Estimated by a model fitted to DFT

4H-silicon carbide, Mg–Zn defect pair (Mg_Si–Zn_Si) by surrogate hybrid DFT (HSE06) (remark: shallow levels aren't counted) => (1-/2-) level relative to the valence band maximum 1.07 eV